README: all listed values are machine-learned estimates of what the stated method would give and should not be cited as calculations or measurements. Some random noise has been added.

The E_bind (positive = bound) for neutral pair from neutral constituents for interstitial Al next to interstitial Nb in cubic Y2O3 (Ia-3), according to ML-HSE06, is about 0.3 eV.
Evaluating the E_b (neutral pair from neutral constituents, energy cost of separating the pair) for a pair made of a Sc interstitial defect and a Co interstitial defect in B3 aluminum arsenide with ML-HSE06 gives about 1.5 eV.
For the Va_Si–Y_Si center in hafnium silicate (I41/amd, #141), the E_bind (neutral pair from neutral constituents, > 0 is attractive) at the ML-HSE06 level of theory is 0.7 eV.
If ML-HSE06 is used for Br on P's site next to Br on P's site in zinc-blende GaP (F-43m), the resulting complex binding energy (neutral pair from neutral constituents, positive means attraction) is 0.0 eV.
Property: binding energy of the complex (neutral defects, energy released on pairing); system: the C_O–Y_Sn center in α-SnO (P4/nmm); ML-HSE06 value: -0.1 eV.
Evaluating the association energy (neutral defects, > 0 is attractive) for Zn on Sn's site next to interstitial B in rutile SnO2 (P42/mnm) with ML-HSE06 gives about 4.5 eV.
The ML-HSE06 binding energy E_b (neutral defects, positive = bound) for Sb on Ga's site next to interstitial Hf in zinc-blende GaP (F-43m) is about 0.85 eV.
The ML-HSE06 result for the binding energy (positive if they attract) (between neutral defects) of a nearest-neighbor Pt_i–Cr_i pair in rutile germanium dioxide (P42/mnm, #136) is 1.47 eV.
In ML-HSE06, the association energy (positive if bound) for neutral defects associated with a Sc(i)-Li(i) pair in cubic yttrium oxide is -0.25 eV.
The ML-HSE06 result for the E_bind (positive means attraction) for neutral defects of the Mo–vacancy complex (Mo_i–V_La) in rhombohedral perovskite lanthanum aluminum oxide is 9.84 eV.
The predicted neutral binding energy (referenced to the two isolated neutral defects, positive if pairing is favoured) for La on the Mo sublattice and the V_Se defect in adjacent positions in the single-layer MoSe2 lattice, using ML-HSE06, is 2.4 eV.
Question: For a defect pair of P replacing W and the N interstitial in 2H-WSe2, what is the E_bind for neutral defects (positive means attraction) in ML-HSE06? Answer: 1.6 eV.
Going by ML-HSE06, the binding energy for neutral pair from neutral constituents (> 0 is attractive) for the tantalum-hydrogen pair (Taᵢ–H_Se) in zinc(II) selenide should be about 2.1 eV.
